{"formula": "intermetallic Sc4YPd5", "sg": "C2/m", "xc": "ML-r2SCAN meta-GGA", "formation energy [eV per atom]": -0.86}